crystal	space group	theory	predicted band gap [eV]
YbTa6Al10V9Au3	#194	ML-r²SCAN	0.00